Estimates for ideal, clean interfaces

- YMg(100) with a NbIr3(100) overlayer: surrogate r2SCAN+rVV10 work of separation 4.61 J/m²
- Pt3Sn(111)/iridium oxide (101): surrogate r2SCAN+rVV10 (remark: this method has passed no lab check, and failed one on pairs that react) work of separation 2.2 J/m²
- magnesium hydride (110) with a zirconium monotelluride (10-11) overlayer: surrogate r2SCAN+rVV10 (remark: this method failed a lab check: work of separation) work of separation 1.46 J/m²
- calcium cyanamide (01-12) with a zinc germanium nitride (010) overlayer: surrogate r2SCAN+rVV10 work of separation 0.98 J/m²
- dicalcium silicide (011) with a HfMo2(110) overlayer: surrogate r2SCAN+rVV10 (remark: this method failed a lab check: work of separation) work of separation 2.42 J/m²
- I4/mmm CaO2(001) on P312 SrGeTeO6(11-20): surrogate r2SCAN+rVV10 work of separation 0.73 J/m²
- Fm-3m Au(110) on P63/mmc MoSe2(0001): surrogate r2SCAN+rVV10 (remark: this method failed a lab check: work of separation) work of separation 0.91 J/m²
- cubic hafnium oxide (110) with a LaMg3(100) overlayer: surrogate r2SCAN+rVV10 (remark: this method failed a lab check: work of separation) work of separation 1.81 J/m²
- Zr2N2S(0001) with an aluminum(111) overlayer: surrogate r2SCAN+rVV10 (remark: this method failed a lab check: work of separation) work of separation 1.33 J/m²
- strontium selenide (100) with an iridium oxide (100) overlayer: surrogate r2SCAN+rVV10 (remark: this method failed a lab check: work of separation) work of separation 0.99 J/m²
- iridium triantimonide (110) with an YbIn(110) overlayer: surrogate r2SCAN+rVV10 (remark: this method failed a lab check: work of separation) work of separation 1.97 J/m²
- nickel monosilicide (111) with a diyttrium carbide (0001) overlayer: surrogate r2SCAN+rVV10 work of separation 3.34 J/m²
- Cmcm NiB(110) on P-62m SrAs(10-10): surrogate r2SCAN+rVV10 (remark: this method failed a lab check: work of separation) work of separation 1.93 J/m²
- cesium chloride (110) with a Ga2AsP(112) [zincblende (110)] overlayer: surrogate r2SCAN+rVV10 work of separation 0.3 J/m²
- P21/c SrBiO3(010) on P63/mmc MoTe2(0001): surrogate r2SCAN+rVV10 work of separation 0.45 J/m²
- pentaniobium trisilicide (100) with a fcc cobalt(110) overlayer: surrogate r2SCAN+rVV10 work of separation 4.63 J/m²